Surrogate-model predictions for real and hypothetical materials

- Ag₂PHO₄ (Pm): ML-r²SCAN+SOC energy separation of the spin-split valence bands 14.84 meV
- Rb2Tl7 (P-3m1): ML-r2SCAN meta-GGA transverse acoustic velocity 0.960 km s⁻¹
- Sr₃Se₂O₅F₄ (001) surface (I4/mmm): ML-r2SCAN meta-GGA estimated energy gap at the surface 4.39 eV
- Hf₂ZrC₃ (Pnma): ML-r2SCAN meta-GGA mean atomic volume 12.6 Å³ per atom